At the ML-r2SCAN meta-GGA level, P3 Tb1 Zr2(11-21) in P6/mmm shows a work function of 3.79 eV.

According to ML-r2SCAN meta-GGA, Ca2 Ge1 Ni1 Rh1 in Imm2 has a bulk elastic modulus of 81 GPa.

According to ML-RPBE, Ir5 Zn3(221) in Cmmm has a RPBE adsorption energy of O of 0.42 eV.

At the ML-r2SCAN meta-GGA level, the (110) surface of Hf5Zn4Al in P4/mmm shows a surface energy γ of 1.84 J/m2.

According to ML-r2SCAN+rVV10 with HSE06 band edges, Ni₂Ge(100) on a SrCaSi(001) substrate (remark: this method failed a lab check) has a Φ_Bn of 0.61 eV.

At the ML-r2SCAN, quasi-harmonic to first order level, ScZnGe in P63/mmc shows a mean linear thermal expansion coefficient at 300 K from r2SCAN of 13.6 ppm/K.

At the ML-r2SCAN meta-GGA level, amorphous Al₃₂.₃Ta₉.₆O₂₉N₂₉ (remark: a learned potential made the glass) shows a static relative permittivity ε_r of 12.9.

At the ML-HSE06 with spin–orbit coupling level, Al0.0625Ga0.9375As0.4375Sb0.5625/Al0.3125Ga0.6875As0.875Sb0.125 on GaSb(001) (remark: this method failed a lab check) shows a ΔE_v (Al₀.₀₆₂₅Ga₀.₉₃₇₅As₀.₄₃₇₅Sb₀.₅₆₂₅ relative to Al₀.₃₁₂₅Ga₀.₆₈₇₅As₀.₈₇₅Sb₀.₁₂₅) of 0.19 eV.

At the ML-HSE06 with spin–orbit coupling level, the Al₀.₅₆₂₅Ga₀.₄₃₇₅P/AlAs₀.₃₁₂₅P₀.₆₈₇₅ heterojunction, coherently strained to (001)-oriented Al₀.₅Ga₀.₅P (remark: this method failed a lab check) shows a ΔE_c (AlAs₀.₃₁₂₅P₀.₆₈₇₅ relative to Al₀.₅₆₂₅Ga₀.₄₃₇₅P) of -0.24 eV.

At the ML-r2SCAN+rVV10 level, VTe₂/ML WSSe (Se side down) shows an unrelaxed W_sep of 0.29 J/m2.

According to ML-r2SCAN meta-GGA, amorphous Si₂₆.₅B₇.₉Zr₁.₄O₅₇.₁N₇.₁ (remark: a learned potential made the glass) has a static relative permittivity ε_r of 4.36.

At the ML-r2SCAN meta-GGA level, a neutral Sr vacancy in SrAg5Ti in Pnma (Sr-rich) shows a formation energy E_f of 2.53 eV.

According to ML-r2SCAN+rVV10, ZrSiSe/ML PbI₂ has an unrelaxed W_sep of 0.21 J/m2.

According to ML-HSE06 with spin–orbit coupling, the Al₀.₃₇₅Ga₀.₆₂₅As₀.₉₃₇₅P₀.₀₆₂₅/Al₀.₅Ga₀.₅As₀.₇₅P₀.₂₅ heterojunction, coherently strained to (001)-oriented In₀.₈₁₂₅Ga₀.₁₈₇₅As (remark: this method failed a lab check) has a ΔE_c (Al₀.₅Ga₀.₅As₀.₇₅P₀.₂₅ relative to Al₀.₃₇₅Ga₀.₆₂₅As₀.₉₃₇₅P₀.₀₆₂₅) of 0.06 eV.

According to ML-r2SCAN with HSE06's shift, amorphous Zr₃₀.₈Sc₃O₆₆.₂ (remark: a learned potential made the glass; this method failed a lab check) has a predicted Tauc optical gap of 5.08 eV.

According to ML-r2SCAN+U+rVV10, Al1 Li1 O4 V2 in P2/m has an effective mass of a hole (m*_h) of 4.7 m_e.

According to ML-r2SCAN+rVV10, TlSn2Sb in Pmmn has a G of 19.7 GPa.

At the ML-DFT (PBEsol) level, Ba2 Ca1 O7 V2 in P2₁/c shows a formation energy per atom of -2.84 eV/atom.

At the ML-r2SCAN meta-GGA level, Ba11Nb2WN13 in C2/m (at 300 K) shows a κ_lat without phonon-isotope scattering of 1.11 W/(m K).

At the ML-r2SCAN+rVV10 with HSE06 band edges level, MgAs₄(100) on top of CaZn₂As₂(0001) shows a ΔE_v (MgAs₄ relative to CaZn₂As₂) of -0.45 eV.

According to ML-r2SCAN meta-GGA, As1 Sb1 Ti1 Zr1(11-23) in P6₃mc has a surface energy γ of 1.32 J/m2.

At the ML-HSE06 hybrid DFT level, Sc incorporated on the Sr sublattice (Sc_Sr) in B6 Ba6 O18 Sr1 Zr1 in R-3 (remark: further charges may be stable) shows a trap level E_t − E_v (0/+) of 4.82 eV.

At the ML-r2SCAN+rVV10 level, TaN(110)/ML PtS₂ shows an unrelaxed W_sep of 4.00 J/m2.

According to ML-r2SCAN+rVV10, Au1 F31 Ge16 in Pm has an effective mass of a hole (m*_h) of 5.9 m_e.